| crystal | space group | theory | direction-averaged coefficient of linear thermal expansion (CLTE) at room temperature [10⁻⁶/K] |
|---|---|---|---|
| InS2 | R3m | ML-r2SCAN+rVV10 | 12.9 |